# Estimates from a network trained on simulations for real and hypothetical materials (not first-principles results)

[ML-r²SCAN] AgPuO4 (space group Cmmm), (100) surface: surface energy = 0.37 J m⁻²
[ML-r2SCAN+rVV10] Ni3CoTe8 (space group P2/m), (11-3) surface: surface energy = 0.55 J m⁻²
[ML-r2SCAN+rVV10] Li3CdBi2 (space group Ibam), (010) surface: surface energy = 0.43 J m⁻²
[ML-r²SCAN] ordered LiAl0.5In0.5 (space group C2, No. 5), (201) slab: surface energy = 0.70 J m⁻²
[ML-r²SCAN] BaLaGe (space group P4/nmm), (102) surface: surface energy = 0.55 J m⁻²
[ML-r²SCAN] NiTbB4 (space group Pbam, No. 55), (100) slab: surface energy = 2.50 J m⁻²
[ML-r²SCAN] CuMgGe (space group F-43m, No. 216), (110) slab: surface energy = 1.08 J m⁻²
[ML-r²SCAN] MnZr2Pb3O9 (space group P-1, No. 2), (101) slab: surface energy = 0.78 J m⁻²
[ML-r2SCAN+rVV10] GaCoS3 (space group P321, No. 150), (10-10) slab: surface energy = 0.67 J m⁻²
[ML-r²SCAN] LaPd3Sb2 (space group C2/m), (111) surface: surface energy = 0.93 J m⁻²
[ML-PBEsol] AlInB (space group Cmcm, No. 63), (150) slab: surface energy = 0.74 J m⁻²
[ML-r2SCAN+rVV10] Ag2BaGeSe3S (space group P1, No. 1), (121) slab: surface energy = 0.49 J m⁻²